ML-r2SCAN+rVV10 gives RbNa2Ac3Te6 (space group R-3m) a formation energy from the elements of -1.7 eV per atom. ML-r2SCAN meta-GGA predicts that Ag1 F3 (space group C2/c) has a formation energy from the elements of -1.1 eV per atom. ML-r2SCAN meta-GGA predicts that Ca2Zn4Ga3Al (space group P-4m2) has a formation energy from the elements of -0.4 eV per atom. ML-r2SCAN meta-GGA gives Ba1 Ce2 Se3 (space group P-3m1) a formation energy from the elements of -2.2 eV per atom.